Estimated by a model fitted to DFT

the ThN(100)/TbAs(100) interface was studied in estimated r²SCAN+rVV10, where its work of interfacial separation equals 1.43 J m⁻².

Within estimated r²SCAN+rVV10, the hexagonal NbN(10$\bar{1}$2)/GaAs(100) interface (remark: this method failed a lab check: work of separation) is found to have a work of interfacial separation of 3.04 J m⁻².

the trigonal Pr$_{2}$O$_{3}$(0001)/CaCl$_{2}$(010) interface was studied in estimated r²SCAN+rVV10, where its work of interfacial separation equals 0.63 J m⁻².

Within estimated r²SCAN+rVV10, the K(110)/La-terminated X1 oxyorthosilicate-structured La$_{2}$SiO$_{5}$(010) interface (remark: this method failed a lab check: a work of adhesion's change between two substrates) is found to have a work of separation (WoS) of 0.42 J m⁻².

Within estimated r²SCAN+rVV10, the RuO$_{2}$(100)/CuAl$_{2}$(211) interface is found to have a work of interfacial separation of 3.75 J m⁻².

Within estimated r²SCAN+rVV10, the Nd$_{2}$O$_{3}$(01$\bar{1}$1)/Bi$_{2}$Te$_{3}$(0001) interface is found to have a work of interfacial separation of 0.4 J m⁻².

Within estimated r²SCAN+rVV10, Cmcm ScGe2(010) on R-3c NaNO3(11-20) (remark: this method failed a lab check: work of separation) is found to have a work of interfacial separation of 1.21 J m⁻².

the PdHg(111)/ThSe$_{2}$(100) interface was studied in estimated r²SCAN+rVV10 (remark: this method failed a lab check: work of separation), where its work of interfacial separation equals 1.24 J m⁻².

I41/amd Sn(110) on P63/mmc LaSeF(10-10) was studied in estimated r²SCAN+rVV10 (remark: this method failed a lab check: work of separation), where its work of interfacial separation equals 0.47 J m⁻².

the Cr$_{5}$B$_{3}$(101)/ZnO(11$\bar{2}$0) interface was studied in estimated r²SCAN+rVV10 (remark: this method failed a lab check: work of separation), where its work of interfacial separation equals 2.78 J m⁻².

Within estimated r²SCAN+rVV10, F-43m BeS(111)A on P4/nmm LaOF(101) is found to have a work of interfacial separation of 1.32 J m⁻².

Within estimated r²SCAN+rVV10, the Pt(110)/GaP(100) interface (remark: this method failed a lab check: work of separation) is found to have a work of interfacial separation of 4.16 J m⁻².

Within estimated r²SCAN+rVV10, Pm-3m BaSnO3(100) on P-3m1 SrZn2As2(10-11) is found to have a work of interfacial separation of 1.57 J m⁻².

the RuO$_{2}$(101)/IrGe$_{4}$(0001) interface was studied in estimated r²SCAN+rVV10, where its work of interfacial separation equals 1.83 J m⁻².

Mg(0001) on B-ended Ta2B(001) (CuAl2 structure) was studied in estimated r²SCAN+rVV10 (remark: this method has passed no lab check, and failed one on pairs that react), where its work of separation (WoS) equals 2.4 J m⁻².

the ThN(111)/Mg$_{2}$Ge(110) interface was studied in estimated r²SCAN+rVV10 (remark: this method failed a lab check: work of separation), where its work of interfacial separation equals 1.87 J m⁻².

Within estimated r²SCAN+rVV10, P42/mnm MgF2(100) on I41/amd YPO4(100) is found to have a work of interfacial separation of 0.76 J m⁻².

the fcc Co(100)/RbHgF$_{3}$(100) interface was studied in estimated r²SCAN+rVV10 (remark: this method failed a lab check: work of separation), where its work of interfacial separation equals 2.11 J m⁻².

the TiAl(101)/Sr-terminated orthorhombic perovskite-structured SrSnO$_{3}$(010) interface was studied in estimated r²SCAN+rVV10 (remark: this method failed a lab check: a work of adhesion's change between two substrates), where its work of separation (WoS) equals 1.27 J m⁻².

Within estimated r²SCAN+rVV10, the SrPd2 (111)/barium nickelate (10-10) interface (remark: this method failed a lab check: work of separation) is found to have a work of interfacial separation of 2.03 J m⁻².

Within estimated r²SCAN+rVV10, the NiSi$_{2}$(110)/NbAs$_{2}$(001) interface is found to have a work of interfacial separation of 2.66 J m⁻².

Within estimated r²SCAN+rVV10, the SrN$_{6}$(011)/RbTbS$_{2}$(10$\bar{1}$4) interface is found to have a work of interfacial separation of 0.32 J m⁻².

Pm-3m TbHg(111) on Fd-3m LaNi2(111) was studied in estimated r²SCAN+rVV10, where its work of interfacial separation equals 3.04 J m⁻².

Within estimated r²SCAN+rVV10, the CuMnAs(100)/hexagonal ZnS(0001)A interface (remark: this method failed a lab check: work of separation) is found to have a work of interfacial separation of 1.35 J m⁻².

Within estimated r²SCAN+rVV10, the TaAs$_{2}$(20$\bar{1}$)/TiSe(10$\bar{1}$0) interface is found to have a work of interfacial separation of 1.5 J m⁻².

the NbIr$_{3}$(100)/BaPd(111) interface was studied in estimated r²SCAN+rVV10, where its work of interfacial separation equals 2.72 J m⁻².

the PdGe(111)/Ba$_{2}$ZrS$_{4}$(001) interface was studied in estimated r²SCAN+rVV10 (remark: this method failed a lab check: work of separation), where its work of interfacial separation equals 0.96 J m⁻².

Within estimated r²SCAN+rVV10, the Al(001)/niobium monoxide-structured NbO(110) interface (remark: this method has passed no lab check, and failed one on pairs that react) is found to have a work of separation (WoS) of 2.81 J m⁻².

the Pt$_{3}$Te$_{4}$(0001)/ZrSi(001) interface was studied in estimated r²SCAN+rVV10, where its work of interfacial separation equals 1.35 J m⁻².

the ZnGeN$_{2}$(010)/CaCN$_{2}$(01$\bar{1}$2) interface was studied in estimated r²SCAN+rVV10, where its work of interfacial separation equals 0.98 J m⁻².

Within estimated r²SCAN+rVV10, the YbSi$_{2}$(10$\bar{1}$1)/LaPb$_{3}$(110) interface is found to have a work of interfacial separation of 1.17 J m⁻².

the Co$_{2}$FeAl(110)/Sr$_{3}$SiO(100) interface was studied in estimated r²SCAN+rVV10 (remark: this method failed a lab check: work of separation), where its work of interfacial separation equals 1.39 J m⁻².